Surrogate-model predictions

V2C(010)/Mg(0001); ML-predicted r2SCAN+rVV10; work per unit area to separate the interface into two free surfaces: 2.6 J/m2